{"compound": "MoSb", "space_group": "#109", "method": "ML-DFT-r2SCAN", "Debye characteristic temperature from the first moment of the phonon spectrum [K]": 319}
{"compound": "HoSn2VO6", "space_group": "P1", "method": "ML-r2SCAN+U", "Debye characteristic temperature from the first moment of the phonon spectrum [K]": 606}
{"compound": "BaZr4V6O24", "space_group": "#148", "method": "ML-DFT-r2SCAN", "Debye characteristic temperature from the first moment of the phonon spectrum [K]": 749}
{"compound": "AlNd2Se3N", "space_group": "#107", "method": "ML-DFT-r2SCAN", "Debye characteristic temperature from the first moment of the phonon spectrum [K]": 380}
{"compound": "Mg5N6", "space_group": "#193", "method": "ML-DFT-r2SCAN", "Debye characteristic temperature from the first moment of the phonon spectrum [K]": 815}
{"compound": "Ni3ScSi2", "space_group": "#12", "method": "ML-DFT-r2SCAN", "Debye characteristic temperature from the first moment of the phonon spectrum [K]": 466}
{"compound": "Am2Ta2O7Pa2", "space_group": "#12", "method": "ML-DFT-r2SCAN", "Debye characteristic temperature from the first moment of the phonon spectrum [K]": 513}
{"compound": "HfRbAsS", "space_group": "#59", "method": "ML-r2SCAN+rVV10", "Debye characteristic temperature from the first moment of the phonon spectrum [K]": 284}
{"compound": "Al3YGd2Si2O10N2", "space_group": "#88", "method": "ML-DFT-r2SCAN", "Debye characteristic temperature from the first moment of the phonon spectrum [K]": 870}
{"compound": "Bi2Sn4Cu2Zn8O21", "space_group": "#107", "method": "ML-DFT-r2SCAN", "Debye characteristic temperature from the first moment of the phonon spectrum [K]": 614}
{"compound": "GaBiMgB2O7", "space_group": "#35", "method": "ML-DFT-r2SCAN", "Debye characteristic temperature from the first moment of the phonon spectrum [K]": 933}
{"compound": "K2CoF4 (potassium tetrafluorocobaltate(II))", "space_group": "#12", "method": "ML-r2SCAN+U", "Debye characteristic temperature from the first moment of the phonon spectrum [K]": 394}
{"compound": "Ca2RhO3F", "space_group": "F-43m", "method": "ML-DFT-r2SCAN", "Debye characteristic temperature from the first moment of the phonon spectrum [K]": 609}
{"compound": "Ba(OH)I", "space_group": "Pnma", "method": "ML-DFT-r2SCAN", "Debye characteristic temperature from the first moment of the phonon spectrum [K]": 931}
{"compound": "TlNaO", "space_group": "#12", "method": "ML-r2SCAN+rVV10", "Debye characteristic temperature from the first moment of the phonon spectrum [K]": 369}
{"compound": "MoNb9O25", "space_group": "#5", "method": "ML-r2SCAN+U", "Debye characteristic temperature from the first moment of the phonon spectrum [K]": 708}
{"compound": "SnZnLa2O6", "space_group": "#148", "method": "ML-DFT-r2SCAN", "Debye characteristic temperature from the first moment of the phonon spectrum [K]": 558}
{"compound": "TaGa2LiN4", "space_group": "#7", "method": "ML-DFT-r2SCAN", "Debye characteristic temperature from the first moment of the phonon spectrum [K]": 792}
{"compound": "InI3 (indium(III) iodide)", "space_group": "#12", "method": "ML-r2SCAN+U+rVV10", "Debye characteristic temperature from the first moment of the phonon spectrum [K]": 160}
{"compound": "Ho4Te3S4", "space_group": "#12", "method": "ML-r2SCAN+rVV10", "Debye characteristic temperature from the first moment of the phonon spectrum [K]": 294}
{"compound": "Nd(OH)2Br", "space_group": "P21/m", "method": "ML-DFT-r2SCAN", "Debye characteristic temperature from the first moment of the phonon spectrum [K]": 1377}
{"compound": "Cs2TaNbO6", "space_group": "P1", "method": "ML-DFT-r2SCAN", "Debye characteristic temperature from the first moment of the phonon spectrum [K]": 596}
{"compound": "NbSI", "space_group": "#160", "method": "ML-r2SCAN+rVV10", "Debye characteristic temperature from the first moment of the phonon spectrum [K]": 375}
{"compound": "ScI3 (scandium iodide)", "space_group": "#12", "method": "ML-r2SCAN+U+rVV10", "Debye characteristic temperature from the first moment of the phonon spectrum [K]": 205}
{"compound": "Cr8GaZn3S16", "space_group": "#160", "method": "ML-DFT-r2SCAN", "Debye characteristic temperature from the first moment of the phonon spectrum [K]": 474}
{"compound": "SrSbF5", "space_group": "#57", "method": "ML-DFT-r2SCAN", "Debye characteristic temperature from the first moment of the phonon spectrum [K]": 435}
{"compound": "CoYAs", "space_group": "#194", "method": "ML-DFT-r2SCAN", "Debye characteristic temperature from the first moment of the phonon spectrum [K]": 306}
{"compound": "Sc2Cd2O5", "space_group": "#62", "method": "ML-DFT-r2SCAN", "Debye characteristic temperature from the first moment of the phonon spectrum [K]": 593}
{"compound": "BiAuRb2S4", "space_group": "#2", "method": "ML-r2SCAN+rVV10", "Debye characteristic temperature from the first moment of the phonon spectrum [K]": 285}
{"compound": "CuMg2F6", "space_group": "#64", "method": "ML-DFT-r2SCAN", "Debye characteristic temperature from the first moment of the phonon spectrum [K]": 594}
{"compound": "OS", "space_group": "#1", "method": "ML-r2SCAN+rVV10", "Debye characteristic temperature from the first moment of the phonon spectrum [K]": 751}
{"compound": "EuZnSbF", "space_group": "P4/nmm", "method": "ML-DFT-r2SCAN", "Debye characteristic temperature from the first moment of the phonon spectrum [K]": 261}